| crystal | symmetry | method | α_dir(589 nm) [per μm] |
|---|---|---|---|
| Sr2MnBiO5 | Ima2 | ML-r2SCAN+U shifted to the HSE06 gap | 0.1 |
| FeFr3F6 | Fm-3m, #225 | ML-r2SCAN+U shifted to the HSE06 gap | 0.0 |
| C13H8KF3N2O3S2 | P-1 | ML-r2SCAN+rVV10 shifted to the HSE06 gap | 0.0 |
| MnCs5I4 | C2, #5 | ML-r2SCAN+rVV10 shifted to the HSE06 gap | 0.2 |
| Cu2Ba3SrO6 | Cm, #8 | ML-r2SCAN shifted to the HSE06 gap | 0.0 |
| AlHg2LiS4 | I-4, #82 | ML-r2SCAN shifted to the HSE06 gap | 0.1 |
| Ti2InNaO6 | R-3, #148 | ML-r2SCAN shifted to the HSE06 gap | 0.0 |
| SnRb2KF7 | P4/mbm, #127 | ML-r2SCAN shifted to the HSE06 gap | 0.0 |
| ErCu3O2(SO3)2Cl | Pmmn | ML-r2SCAN shifted to the HSE06 gap | 0.0 |
| KSeO8P2 | P21/c, #14 | ML-r2SCAN+U shifted to the HSE06 gap | 0.0 |
| PbCa2Fr3F9 | P-3m1, #164 | ML-r2SCAN shifted to the HSE06 gap + SOC | 0.0 |
| Gd2H14PbC10Cl8 | Pbam | ML-r2SCAN+rVV10 shifted to the HSE06 gap | 0.0 |
| SnCrFr4O6 | C2, #5 | ML-r2SCAN+U shifted to the HSE06 gap | 0.0 |
| Cs2RbFeF6 | Fm-3m | ML-r2SCAN+U shifted to the HSE06 gap | 0.0 |
| Si12H17BrO2 | P-1, #2 | ML-r2SCAN+rVV10 shifted to the HSE06 gap | 0.0 |
| Ag6In2BeBa6Te13 | I-4, #82 | ML-r2SCAN+rVV10 shifted to the HSE06 gap | 2.7 |
| Ba2NaLiHfSe5 | P-4 | ML-r2SCAN+rVV10 shifted to the HSE06 gap | 0.0 |
| Y2NaKF8 | Pmmm, #47 | ML-r2SCAN shifted to the HSE06 gap | 0.0 |
| AgBS2O8 | C2/m, #12 | ML-r2SCAN shifted to the HSE06 gap | 0.0 |
| Be2MnTa2O8 | C2/c | ML-r2SCAN+U shifted to the HSE06 gap | 0.0 |
| Mg2PO4F | Pnnm, #58 | ML-r2SCAN+U shifted to the HSE06 gap | 0.0 |
| ReSrO4 | I41/a, #88 | ML-r2SCAN shifted to the HSE06 gap | 0.6 |
| K2ReCl6 | P21/c | ML-r2SCAN+rVV10 shifted to the HSE06 gap | 0.0 |
| Fr2Ca3La3Te9At2Au3 | P21/c, #14 | ML-r2SCAN+rVV10 shifted to the HSE06 gap | 2.3 |
| Tl2ZnH12C19N8O7 | P21 | ML-r2SCAN+rVV10 shifted to the HSE06 gap | 0.0 |
| SrAlH5 | Pnma | ML-r2SCAN shifted to the HSE06 gap | 0.0 |
| CdMg2O3 | Cc, #9 | ML-r2SCAN+rVV10 shifted to the HSE06 gap | 0.0 |
| NaSr3Li2Sb2As | P-62m | ML-r2SCAN+rVV10 shifted to the HSE06 gap | 3.4 |
| NaTi2Nb3O12 | R-3c, #167 | ML-r2SCAN shifted to the HSE06 gap | 0.0 |
| BiMg2O6As | Cmcm, #63 | ML-r2SCAN shifted to the HSE06 gap | 0.0 |
| Ca4Sb2Te | I-42d, #122 | ML-r2SCAN+rVV10 shifted to the HSE06 gap | 1.7 |
| La5C2Br9 | P21/c, #14 | ML-r2SCAN+rVV10 shifted to the HSE06 gap | 0.0 |